PbZn7(O2)8 (space group R-3) | ML-r²SCAN shifted to the HSE06 gap | optical constant n at 589 nm 2.13
Hf3GeO8 (space group P1) | ML-r²SCAN shifted to the HSE06 gap | optical constant n at 589 nm 2.05
Mn2CrO5 (space group C2/c) | ML-r²SCAN+U shifted to the HSE06 gap | optical constant n at 589 nm 3.13
PtAg8Ti3O12 (space group P2/c, monoclinic) | ML-r²SCAN shifted to the HSE06 gap | optical constant n at 589 nm 2.73
Ti3Y4O12 (space group Cc, monoclinic) | ML-r²SCAN shifted to the HSE06 gap + SOC | optical constant n at 589 nm 2.18
PtNd2RaO5 (space group P-1, triclinic) | ML-r²SCAN shifted to the HSE06 gap | optical constant n at 589 nm 2.23
TcK2I5Br (space group I4mm, tetragonal) | ML-r²SCAN+rVV10 shifted to the HSE06 gap | optical constant n at 589 nm 2.89
InMnCs2Br6 (space group R-3, rhombohedral) | ML-r²SCAN+rVV10 shifted to the HSE06 gap | optical constant n at 589 nm 2.07
RbNa3U4H8Br32 (space group P212121) | ML-r²SCAN+rVV10 shifted to the HSE06 gap | optical constant n at 589 nm 1.93
Pd3Ni4CoSc16S32 (space group Cm, monoclinic) | ML-r²SCAN shifted to the HSE06 gap | optical constant n at 589 nm 3.13
CsLaH2Cl8 (space group P-1) | ML-r²SCAN+rVV10 shifted to the HSE06 gap | optical constant n at 589 nm 1.72
BiBa3O3Cl3 (space group Pnma, orthorhombic) | ML-r²SCAN shifted to the HSE06 gap | optical constant n at 589 nm 1.87
RbMgAsF6 (space group P312) | ML-r²SCAN+rVV10 shifted to the HSE06 gap | optical constant n at 589 nm 1.52
C16H13N3O4 (space group P-1, triclinic) | ML-r²SCAN+rVV10 shifted to the HSE06 gap | optical constant n at 589 nm 1.93
WBa3LiS6 (space group R3m, rhombohedral) | ML-r²SCAN+U shifted to the HSE06 gap | optical constant n at 589 nm 2.52
CaNiZrO9As2 (space group Pnma, orthorhombic) | ML-r²SCAN+U shifted to the HSE06 gap | optical constant n at 589 nm 1.83